Neural-network predictions for real and hypothetical materials (not first-principles results):

Calculations on a cubic PrHg(100)/orthorhombic Ca2Ga2O5(010) Schottky contact with ML-r2SCAN+rVV10 with HSE06 band edges (remark: this method failed a lab check; 4f levels left out) yield an electron injection barrier of 0.26 eV.